# Machine-learning estimates (not simulated directly)

When Pb2IrO4 (P42/mbc) is calculated with ML-DFT (r2SCAN), the E$_{coh}$ per atom is 4.50 eV per atom.